Surrogate-model predictions (not calculations):

Crystal  Theory  Remark  n-type barrier height [eV]
P-6m2 ZrTe(11-20) on an I-42d CdSnAs<sub>2</sub>(110) substrate  ML-r2SCAN+rVV10 with HSE06 band edges  this method failed a lab check  -0.31
P6<sub>4</sub>22 TaSi<sub>2</sub>(10-10) on a Fm-3m RbCl(100) substrate  ML-r2SCAN+rVV10 with HSE06 band edges  this method failed a lab check  1.37
I4/mcm Mo<sub>5</sub>Si<sub>3</sub>(100) on a R-3m NaRhO<sub>2</sub>(10-14) substrate  ML-r2SCAN+rVV10 with HSE06 band edges  this method failed a lab check  1.67
Pm-3m TmTl(100) on a C2/m Lu<sub>2</sub>Si<sub>2</sub>O<sub>7</sub>(110) substrate, coincidence cell 2  ML-r2SCAN+rVV10 with HSE06 band edges  this method failed a lab check; 4f levels left out  1.03
P6<sub>3</sub>/mmc Mg(0001) on a Pnma SrTa<sub>2</sub>O<sub>6</sub>(100) substrate  ML-r2SCAN+rVV10 with HSE06 band edges  this method failed a lab check  0.08
Pm-3m HfRu(110) on an I4/mmm KAgO(110) substrate, coincidence cell 2  ML-r2SCAN+rVV10 with HSE06 band edges  this method failed a lab check  0.43
P4/mmm MnIr(110) on a Fm-3m NaCl(100) substrate  ML-r2SCAN+rVV10 with HSE06 band edges  this method failed a lab check  2.36
P6<sub>3</sub>/mcm Nb<sub>5</sub>N<sub>6</sub>(0001) on a P-3m1 Ho<sub>2</sub>O<sub>2</sub>Se(0001) substrate  ML-r2SCAN+rVV10 with HSE06 band edges  this method failed a lab check; 4f levels left out  0.76
P-6m2 NbN(10-10) on a Fm-3m BaF<sub>2</sub>(110) substrate  ML-r2SCAN+rVV10 with HSE06 band edges  this method failed a lab check  4.37
Im-3m Fe(110) on P-62m CaAgAs(10-10)  ML-r2SCAN+rVV10 with HSE06 band edges  this method failed a lab check  -0.05
P6/mmm ScB2(0001) on Pnma SrHfO3(010), fit 3  ML-r2SCAN+rVV10 with HSE06 band edges  this method failed a lab check  1.63
Fm-3m InTe(100) on an I4<sub>1</sub>/amd TiO<sub>2</sub>(101) substrate  ML-r2SCAN+rVV10 with HSE06 band edges  this method failed a lab check  0.19